Properties predicted by machine learning (not simulated directly).

Calculations on the Al0.9375Ga0.0625As0.1875Sb0.8125/GaSb heterojunction, strained to GaSb (001) with ML-HSE06 + spin-orbit coupling (remark: this method failed a lab check) yield an electron barrier from the first layer into the second of -0.33 eV.

Calculations on GaAs0.1875Sb0.8125/In0.4375Al0.5625As0.4375P0.5625 on InAs(001) with ML-HSE06 + spin-orbit coupling (remark: this method failed a lab check) yield an electron barrier from the first layer into the second of 0.12 eV.

Calculations on the Al0.625Ga0.375As/In0.25Al0.75As0.125P0.875 heterojunction, strained to ZnS0.9375Te0.0625 (110) with ML-HSE06 + spin-orbit coupling (remark: this method failed a lab check) yield an electron barrier from the first layer into the second of -0.21 eV.

Calculations on the MgS0.8125Te0.1875/Al0.125Ga0.875As heterojunction, strained to InAs (110) with ML-HSE06 + spin-orbit coupling (remark: this method failed a lab check) yield an electron barrier from the first layer into the second of -0.99 eV.

Calculations on the Si0.8125Ge0.1875/Si0.90625Sn0.09375 heterojunction, strained to Si0.875Ge0.125 (001) with ML-HSE06 + spin-orbit coupling (remark: this method failed a lab check) yield an electron barrier from the first layer into the second of -0.07 eV.

Calculations on the InP/Hg0.5625Zn0.4375Se heterojunction, strained to InP (110) with ML-HSE06 + spin-orbit coupling (remark: this method failed a lab check) yield an electron barrier from the first layer into the second of -0.67 eV.

With ML-HSE06 + spin-orbit coupling, we obtain for the MgS0.9375Se0.0625/MgSe0.75Te0.25 heterojunction, strained to InP (001) (remark: this method failed a lab check) an electron barrier from the first layer into the second of -0.09 eV.

With ML-HSE06 + spin-orbit coupling, we obtain for the InAs/In0.8125Ga0.1875As heterojunction, strained to InP (110) (remark: this method failed a lab check) an electron barrier from the first layer into the second of 0.02 eV.

Calculations on AlSb/InP on AlAs0.375Sb0.625(001) with ML-HSE06 + spin-orbit coupling (remark: this method failed a lab check) yield an electron barrier from the first layer into the second of -0.75 eV.

With ML-HSE06 + spin-orbit coupling, we obtain for Al0.4375Ga0.5625Sb/In0.25Al0.75As0.25Sb0.75 on In0.25Ga0.75As(001) (remark: this method failed a lab check) an electron barrier from the first layer into the second of -0.08 eV.

With ML-HSE06 + spin-orbit coupling, we obtain for the InP/In0.9375Ga0.0625P heterojunction, strained to AlP (001) (remark: this method failed a lab check) an electron barrier from the first layer into the second of 0.03 eV.

With ML-HSE06 + spin-orbit coupling, we obtain for the In0.25Ga0.75As0.25Sb0.75/Hg0.125Mg0.875Se heterojunction, strained to Hg0.625Mg0.375S (001) (remark: this method failed a lab check) an electron barrier from the first layer into the second of 0.02 eV.

With ML-HSE06 + spin-orbit coupling, we obtain for the In0.4375Ga0.5625P0.1875Sb0.8125/In0.25Al0.25Ga0.5As heterojunction, strained to Zn0.25Cd0.75Se (001) (remark: this method failed a lab check) an electron barrier from the first layer into the second of -0.25 eV.

With ML-HSE06 + spin-orbit coupling, we obtain for ZnO/Al0.6875Ga0.3125N on ZnO(0001) (remark: this method failed a lab check) an electron barrier from the first layer into the second of 1.14 eV.

With ML-HSE06 + spin-orbit coupling, we obtain for the Si0.96875Sn0.03125/Si0.84375Ge0.15625 heterojunction, strained to Si0.75Ge0.25 (001) (remark: this method failed a lab check) an electron barrier from the first layer into the second of 0.06 eV.

With ML-HSE06 + spin-orbit coupling, we obtain for the Si/Zn0.4375Cd0.5625S heterojunction, strained to GaAs (001) (remark: this method failed a lab check) an electron barrier from the first layer into the second of 0.16 eV.

Calculations on the Hg0.25Zn0.75S/In0.4375Al0.5625As0.5P0.5 heterojunction, strained to InAs0.25P0.75 (001) with ML-HSE06 + spin-orbit coupling (remark: this method failed a lab check) yield an electron barrier from the first layer into the second of 0.61 eV.

Calculations on AlAs0.8125P0.1875/In0.6875Ga0.3125As on Ge(110) with ML-HSE06 + spin-orbit coupling (remark: this method failed a lab check) yield an electron barrier from the first layer into the second of -0.51 eV.

With ML-HSE06 + spin-orbit coupling, we obtain for the Ge0.875Sn0.125/Al0.5Ga0.5As heterojunction, strained to In0.5625Al0.4375P (110) (remark: this method failed a lab check) an electron barrier from the first layer into the second of 0.52 eV.

Calculations on the MgS0.75Se0.0625Te0.1875/InN0.125P0.875 heterojunction, strained to AlAs (001) with ML-HSE06 + spin-orbit coupling (remark: this method failed a lab check) yield an electron barrier from the first layer into the second of -0.85 eV.

Calculations on the Zn0.5Cd0.5Se/Cd0.4375Mg0.5625S0.6875Se0.3125 heterojunction, strained to Sn (110) with ML-HSE06 + spin-orbit coupling (remark: this method failed a lab check) yield an electron barrier from the first layer into the second of 0.39 eV.

Calculations on InAs0.0625P0.9375/InAs0.4375P0.5625 on Al0.9375Ga0.0625As(001) with ML-HSE06 + spin-orbit coupling (remark: this method failed a lab check) yield an electron barrier from the first layer into the second of -0.16 eV.

Calculations on the In0.25Ga0.75As/In0.25Al0.75As0.375Sb0.625 heterojunction, strained to GaAs0.125Sb0.875 (001) with ML-HSE06 + spin-orbit coupling (remark: this method failed a lab check) yield an electron barrier from the first layer into the second of 1.16 eV.

Calculations on the In0.3125Ga0.6875As0.1875Sb0.8125/Al0.375Ga0.625As0.25Sb0.75 heterojunction, strained to GaSb (001) with ML-HSE06 + spin-orbit coupling (remark: this method failed a lab check) yield an electron barrier from the first layer into the second of 0.38 eV.